Surrogate-model predictions for possibly hypothetical materials:

Ti₂In₂TeP₄Se₁₄ (P-1) was studied in ML-r²SCAN, where its K0 equals 14.8 GPa.
Within ML-r²SCAN, Sm₂PtAu₃ (Fm-3m) is found to have a K0 of 110 GPa.
GaTe₆Al₅ (Cmmm) was studied in ML-r²SCAN, where its K0 equals 29.5 GPa.
Ba₂La₆YGa₁₂Pt₁₂ (F-43m) was studied in ML-r²SCAN, where its K0 equals 98 GPa.